Properties predicted by machine learning for possibly hypothetical materials (not first-principles results)

ML-r2SCAN+rVV10 with HSE06 band edges gives SrTl (111) (Pm-3m) on top of SnSe (100) (Pnma) (remark: this method failed a lab check) an n-type barrier height of 0.07 eV.
ML-r2SCAN+rVV10 with HSE06 band edges gives ZrB2 (0001) (P6/mmm) on top of MgS (100) (Fm-3m), lattice match 2 (remark: this method failed a lab check) an n-type barrier height of 0.32 eV.
ML-r2SCAN+rVV10 with HSE06 band edges gives P63/mmc TiSe(10-10) on P4/nmm BaHBr(001) (remark: this method failed a lab check) an n-type barrier height of 1.62 eV.
ML-r2SCAN+rVV10 with HSE06 band edges gives Au (100) (Fm-3m) on top of InP (110) (F-43m) (remark: this method failed a lab check) an n-type barrier height of 0.46 eV.
ML-r2SCAN+rVV10 with HSE06 band edges gives Fm-3m NbN(100) on Fm-3m K2PtCl6(111) (remark: this method failed a lab check) an n-type barrier height of 0.56 eV.
ML-r2SCAN+rVV10 with HSE06 band edges gives Fm-3m NbN(100) on I-42d ZnGeP2(110) (remark: this method failed a lab check) an n-type barrier height of 1.33 eV.
ML-r2SCAN+rVV10 with HSE06 band edges predicts that LuMg (110) (Pm-3m) on top of CdTe (110) (F-43m) (remark: this method failed a lab check) has an n-type barrier height of -0.06 eV.
ML-r2SCAN+rVV10 with HSE06 band edges predicts that P6/mmm NdGa2(10-12) on F-43m NbFeSb(100) (remark: this method failed a lab check; 4f levels left out) has an n-type barrier height of 0.40 eV.
ML-r2SCAN+rVV10 with HSE06 band edges predicts that Fm-3m Rh(100) on I-42m Cu2CdSnS4(001) (remark: this method failed a lab check) has an n-type barrier height of 0.37 eV.
ML-r2SCAN+rVV10 with HSE06 band edges predicts that Al (100) (Fm-3m) on top of Cu2MgSiS4 (010) (Pmn21) (remark: this method failed a lab check) has an n-type barrier height of 1.47 eV.
ML-r2SCAN+rVV10 with HSE06 band edges gives Fe3Al2Si4 (010) (Cmcm) on top of Ba2ZnN2 (001) (I4/mmm) (remark: this method failed a lab check) an n-type barrier height of 0.55 eV.
ML-r2SCAN+rVV10 with HSE06 band edges predicts that SrGa4 (103) (I4/mmm) on top of Al2O3 (100) (C2/m) (remark: this method failed a lab check) has an n-type barrier height of 1.96 eV.
ML-r2SCAN+rVV10 with HSE06 band edges gives NbN (100) (Fm-3m) on top of RbCaF3 (100) (Pm-3m) (remark: this method failed a lab check) an n-type barrier height of 1.39 eV.
ML-r2SCAN+rVV10 with HSE06 band edges gives ScS (100) (Fm-3m) on top of Tm2O3 (110) (Ia-3) (remark: this method failed a lab check; 4f levels left out) an n-type barrier height of 1.07 eV.
ML-r2SCAN+rVV10 with HSE06 band edges predicts that Fm-3m Ni(110) on Fm-3m LiCl(100) (remark: this method failed a lab check) has an n-type barrier height of 3.45 eV.
ML-r2SCAN+rVV10 with HSE06 band edges predicts that Fe (100) (Im-3m) on top of Ag2BaGeS4 (001) (I-42m), lattice match 2 (remark: this method failed a lab check) has an n-type barrier height of 0.89 eV.